## Ac4Be3O9 (actinium beryllium oxide) (R3)
ML-r2SCAN+rVV10 results
lattice contribution to the thermal conductivity at 300 K (directional average, single isotope per element, r2SCAN + BTE): 1.4 W/(m·K)

## Sm4FeN3O12 (I-42m), 300 K
ML-r2SCAN+U results
isotopically pure κph: 2.3 W/(m·K)

## MgTi(BO3)2 (R-3), temperature: 300
ML-r²SCAN results
lattice contribution to the thermal conductivity at 300 K (directional average, single isotope per element, r2SCAN + BTE): 14 W/(m·K)

## LiFePO4 (Pnma), at 300 K
ML-r2SCAN+U results
isotopically pure κph: 3.0 W/(m·K)

## MgSi2Ge12 (Pnma), at 300 K
ML-r²SCAN results
isotopically pure κph: 9 W/(m·K)

## Li20IN6Cl (P2_1), temperature: 300
ML-r²SCAN results
lattice contribution to the thermal conductivity at 300 K (directional average, single isotope per element, r2SCAN + BTE): 1.8 W/(m·K)

## NH4GdP4O12 (C2/c), 300 K
ML-r²SCAN results
isotopically pure κph: 2.1 W/(m·K)

## RbBe2P3O10 (C2/c), 300 K
ML-r²SCAN results
isotopically pure κph: 2.2 W/(m·K)

## BaScTlC3O9 (C2/c), 300 K
ML-r²SCAN results
isotopically pure κph: 0.9 W/(m·K)

## Zn4S3Se (P-43m), 300 K
ML-r2SCAN+rVV10 results
isotopically pure κph: 23 W/(m·K)

## RbLu2Rh3S8 (rubidium lutetium rhodium sulfide) (C2/m), 300 K
ML-r2SCAN+rVV10 results
isotopically pure κph: 4 W/(m·K)

## magnesium tantalate (P2_1/c), 300 K
ML-r²SCAN results
isotopically pure κph: 6 W/(m·K)